Estimates, from a fitted model

For each compound: ML-estimated photoemission threshold [electron volts]; ML-estimated fundamental band gap [eV]
Na3CrBr6, 6.60, 2.05
Ag2GeO3, 6.40, 1.96